Estimated by a model fitted to DFT

Compound, Method, Work of separation [J/m2]
Pbcn Mo2C(111) on P4/mmm TiAl(001), surrogate r²SCAN+rVV10, 4.7